1. Zn3TeS2 [Cc], Ni on Zn's site: ML-HSE06 (remark: further charges may be stable) transition level above valence band (0/-1) 1.63 eV
2. MnCdNiGePbO6 [P1]: ML-r²SCAN+U bulk modulus 105 GPa
3. GdRh3Se6 [C2/m]: ML-r2SCAN predicted band gap 0.62 eV
4. Mn3VGaSb10Te2Se8 [R3m], 300 K: ML-r2SCAN isotopically pure lattice thermal conductivity 1.92 W/(m K)